These calculated values have been blurred a little, so none is exact

approximate r2SCAN predicts that Y_In + V_In complex in charge state -3 in In2O3 [Ia-3] (bixbyite) has a kinetic barrier to long-range diffusion (in all three dimensions) of 2.62 eV.

approximate r2SCAN predicts that the +1 state of In_i in zircon, ZrSiO4 has a migration barrier (along [0 0 1]) of 0.13 eV.

approximate r2SCAN gives the -1 state of Au atom at an interstitial site in BAs (zinc-blende) a rate-limiting migration barrier (within the (1 1 -1) plane) of 1.41 eV.

approximate r2SCAN gives the +2 state of Ni(i) in TiO2 (rutile, unpaired electrons: 2) (remark: By the program's test, r2SCAN's top is a crossing of two electronic states, and not a smooth saddle) a migration energy (along [0 0 1]) of 1.72 eV.

approximate r2SCAN predicts that interstitial Ti [+4] in rutile SnO2 (remark: The lowest form's or the saddle's largest moves, in the smaller cell and then in HSE06, add up to over 0.8 Å, so HSE06's value is less sure) has an energy barrier for diffusion (excluding formation) (along [0 0 1]) of 0.37 eV.

approximate r2SCAN predicts that Ga atom at an interstitial site in charge state +3 in α-quartz SiO2 has a kinetic barrier to long-range diffusion (along [0 0 1]) of 0.23 eV.

approximate r2SCAN predicts that migration of interstitial He in Nb [Im-3m] (bcc) has a migration barrier (in all three dimensions) of 0.22 eV.

approximate r2SCAN predicts that the +1 state of interstitial K in Y3Al5O12 (garnet) (remark: 1 of the search's elastic bands or relaxations gave no result, which could hide a lower path) has an energy barrier for diffusion (excluding formation) (in all three dimensions) of 1.1 eV.

approximate r2SCAN predicts that Pd on interstitial sites carrying total charge +1 in Si2N2O [Cmc21] (orthorhombic, unpaired electrons: 1) has a kinetic barrier to long-range diffusion (along [0 0 1]) of 0.06 eV.

approximate r2SCAN predicts that As hopping via vacancies in Si3N4 [P63/m] (β-phase, on N's site, paired with a vacancy of N, charge +1) has a migration barrier (along [0 0 1]) of 4.78 eV.

approximate r2SCAN predicts that the 0 state of the interstitial Ta atom in MoS2 (bulk 2H, unpaired electrons: 5) (remark: In r2SCAN a form with the displaced host atom further from the guest, or the host further rearranged, lies up to 0.6 eV below the lowest compact form; If the spin changes on the way, to 1 unpaired electrons, the barrier in r2SCAN could be as low as 1.76 eV; If the spin changes on the way, to 3 unpaired electrons, the barrier in r2SCAN could be as low as 1.78 eV) has a kinetic barrier to long-range diffusion (within the (0 0 1) plane) of 3.04 eV.

approximate r2SCAN predicts that mobile interstitial Zn in the 0 charge state in monoclinic ZrO2 has a migration barrier (at least along [0 1 0]) of 3.11 eV.

approximate r2SCAN predicts that B(i) in charge state +3 in HfO2 [P21/c] (monoclinic) has a long-range migration barrier (along [0 0 1]) of 1.32 eV.

approximate r2SCAN predicts that the interstitial In atom carrying total charge +1 in AlAs (zinc-blende) has a migration barrier (in all three dimensions) of 0.92 eV.

approximate HSE06 gives nitrogen hopping via vacancies in BeO [P63mc] (wurtzite, on O's site, paired with a vacancy of O, charge -1) (remark: At the highest saddle the closed shell isn't the lowest electronic state) a kinetic barrier to long-range diffusion (within the (0 0 1) plane) of 5.26 eV.

approximate r2SCAN predicts that diffusing C interstitials, q = 0 in Ga2O3 (β-phase) has a migration barrier (along [0 1 0]) of 1.59 eV.

approximate r2SCAN predicts that Ni_Ca with a neighbouring V_Ca carrying total charge -2 in fluorite CaF2 (unpaired electrons: 2) has a migration barrier (in all three dimensions) of 1.28 eV.

approximate HSE06 gives diffusing Cl interstitials with charge +1 in SiC (4H) a migration enthalpy (within the (0 0 1) plane) of 2.49 eV.

approximate HSE06 gives La on interstitial sites [+3] in SnO (tetragonal) (remark: In r2SCAN a form with the displaced host atom further from the guest, or the host further rearranged, lies up to 0.3 eV below the lowest compact form) a hopping barrier for long-range diffusion (within the (0 0 1) plane) of 1.59 eV.

approximate r2SCAN predicts that the interstitial Pt atom in the 0 charge state in GaAs [F-43m] (zinc-blende) has an activation energy for migration (in all three dimensions) of 0.46 eV.

approximate r2SCAN predicts that Zr atom at an interstitial site carrying total charge +1 in GaP [F-43m] (zinc-blende, unpaired electrons: 3) (remark: If the spin changes on the way, to 1 unpaired electrons, the barrier in r2SCAN could be as low as 1.49 eV; If the spin changes on the way, to 1 unpaired electrons, the barrier in HSE06 could be as low as 1.59 eV) has an energy barrier for diffusion (excluding formation) (in all three dimensions) of 1.74 eV.

approximate HSE06 predicts that migration of interstitial Be in WS2 [P63/mmc] (bulk 2H, charge +2) has a migration barrier (within the (0 0 1) plane) of 0.15 eV.

approximate HSE06 predicts that migration of interstitial Sn in GaN [P63mc] (wurtzite, charge +2) has a diffusion barrier (within the (0 0 1) plane) of 1.3 eV.

approximate HSE06 gives the -1 state of diffusing Au interstitials in MgO (rock-salt) a hopping barrier for long-range diffusion (in all three dimensions) of 1.29 eV.

approximate HSE06 predicts that the Zn_Ga–V_Ga complex carrying total charge -4 in GaSb (zinc-blende) (remark: The guest and the vacancy have formal charges of one sign, so they may repel, and be kept together only by the definition) has a hopping barrier for long-range diffusion (in all three dimensions) of 1.74 eV.

approximate HSE06 gives the +1 state of diffusing Cu interstitials in ZnO [P63mc] (wurtzite) a migration barrier (within the (0 0 1) plane) of 0.61 eV.

approximate HSE06 gives Fe migration by the interstitial mechanism in LaAlO3 [R-3c] (rhombohedral, charge +3, unpaired electrons: 3) a migration enthalpy (along [1 2 -1]) of 2.08 eV.

approximate r2SCAN gives vacancy-assisted Al on Ru sites (with V_Ru) in hcp Ru a migration barrier (in all three dimensions) of 2.19 eV.

approximate r2SCAN gives vacancy-mediated Mn_Ta (V_Ta partner) in Ta [Im-3m] (bcc) a hopping barrier for long-range diffusion (in all three dimensions) of 1.1 eV.

approximate r2SCAN predicts that interstitial Ag diffusion in Si [Fd-3m] (diamond-cubic, charge +1) has a migration barrier (in all three dimensions) of 0.38 eV.